Values estimated by a neural network for materials that may not exist

We ran ML-r²SCAN+rVV10 with HSE06 band edges on a Fe-for-Sn substitution (Fe_Sn) in stannite Ag2CdS4Sn (remark: further charges may be stable) and found that its E(0/-1) - E_VBM is 0.61 eV.
We ran ML-r²SCAN with HSE06 band edges on interstitial H in SrCu2O2 (I41/amd) (remark: further charges may be stable) and found that its E(0/-1) - E_VBM is 2.12 eV.
We ran ML-r²SCAN+rVV10 with HSE06 band edges on an Ag-for-Sb substitution (Ag_Sb) in MgSb2 (I4122, tetragonal) (remark: further charges may be stable) and found that its E(0/-1) - E_VBM is 0.60 eV.
We ran ML-DD-RSH-CAM on Li vacancy in La3LiSiSe7 (P63) (remark: further charges may be stable) and found that its E(0/-1) - E_VBM is 0.38 eV.
We ran ML-r²SCAN with HSE06 band edges on Mg on Ga's site in GaSb (P63mc) (remark: further charges may be stable) and found that its E(0/-1) - E_VBM is 0.02 eV.
When a Li-for-Cd substitution (Li_Cd) in CdSe (F-43m, cubic) is calculated with ML-r²SCAN+rVV10 with HSE06 band edges (remark: further charges may be stable), the E(0/-1) - E_VBM is 0.09 eV.
We ran ML-DD-RSH-CAM on a Li-for-Sr substitution (Li_Sr) in N3Sr2Ta (Cmc21, orthorhombic) (remark: further charges may be stable) and found that its E(0/-1) - E_VBM is 1.01 eV.
When F on O's site in LiNbO2 (P63/mmc) is calculated with ML-HSE06 (remark: further charges may be stable), the E(0/-1) - E_VBM is 1.60 eV.
When a Te vacancy defect (Vac_Te) in AuBaFTe (P4/nmm, tetragonal) is calculated with ML-DD-RSH-CAM (remark: further charges may be stable), the E(0/-1) - E_VBM is 1.79 eV.
When Fe on In's site in InP (F-43m) is calculated with ML-r²SCAN+rVV10 with HSE06 band edges (remark: further charges may be stable), the E(0/-1) - E_VBM is 0.89 eV.
When Be vacancy in BeF2 (I41) is calculated with ML-HSE06 (remark: further charges may be stable), the E(0/-1) - E_VBM is 3.17 eV.
When a Hg vacancy defect (Vac_Hg) in Cs2HgSe4Sn (P-1, triclinic) is calculated with ML-r²SCAN with HSE06 band edges (remark: further charges may be stable), the E(0/-1) - E_VBM is 1.06 eV.
When a Zn vacancy defect (Vac_Zn) in Se2TeZn3 (Cc, monoclinic) is calculated with ML-HSE06 (remark: further charges may be stable), the E(0/-1) - E_VBM is 0.41 eV.
We ran ML-HSE06 on a F vacancy defect (Vac_F) in CaF8Y2 (C2/m, monoclinic) (remark: further charges may be stable) and found that its E(0/-1) - E_VBM is 8.38 eV.
When Al on Lu's site in Lu7Y8InO16(O2)8 (Cm) is calculated with ML-r²SCAN with HSE06 band edges (remark: further charges may be stable), the E(0/-1) - E_VBM is 4.17 eV.
When a P antisite on the Ga site (P_Ga) in GaInP2 (I-42d, tetragonal) is calculated with ML-HSE06 (remark: further charges may be stable), the E(0/-1) - E_VBM is 1.84 eV.
When an In-for-Sn substitution (In_Sn) in Al2B2F2O6Sn (I41/amd, tetragonal) is calculated with ML-HSE06 (remark: further charges may be stable), the E(0/-1) - E_VBM is 2.35 eV.
When a Gd-for-Pt substitution (Gd_Pt) in BaPt2S3 (P41212, tetragonal) is calculated with ML-HSE06 (remark: further charges may be stable; 4f levels left out), the E(0/-1) - E_VBM is 1.94 eV.
When F on O's site in BaPdTeO6 (P312) is calculated with ML-HSE06 (remark: further charges may be stable), the E(0/-1) - E_VBM is 2.83 eV.
When a Pb-for-Al substitution (Pb_Al) in AlB3O6 (P21/c, monoclinic) is calculated with ML-r²SCAN with HSE06 band edges (remark: further charges may be stable), the E(0/-1) - E_VBM is 2.61 eV.
We ran ML-r²SCAN+rVV10 with HSE06 band edges on a Si-for-As substitution (Si_As) in As30Ga28Hg7Se10 (R3m, rhombohedral) (remark: further charges may be stable) and found that its E(0/-1) - E_VBM is 0.04 eV.
We ran ML-HSE06 on an Al-for-Si substitution (Al_Si) in CaO6Si2Zn (C2/c, monoclinic) (remark: further charges may be stable) and found that its E(0/-1) - E_VBM is 1.14 eV.
When B on Ge's site in Be2GeO4 (Pnma) is calculated with ML-r²SCAN with HSE06 band edges (remark: further charges may be stable), the E(0/-1) - E_VBM is 2.19 eV.
We ran ML-r²SCAN+rVV10 with HSE06 band edges on a C-for-Sb substitution (C_Sb) in Ba2GeS10Sb4 (P42/mbc, tetragonal) (remark: further charges may be stable) and found that its E(0/-1) - E_VBM is 0.53 eV.